Machine-learning estimates for known or invented materials:

With ML-r2SCAN+rVV10, we obtain for amorphous Hf49Te34Zr14Si3 oxide (remark: a learned potential made the glass) a formation energy of -2.78 eV/atom.
With ML-r2SCAN, we obtain for amorphous Ta82Ni10Si8 (at.%) (remark: a learned potential made the glass) a formation energy of 0.00 eV/atom.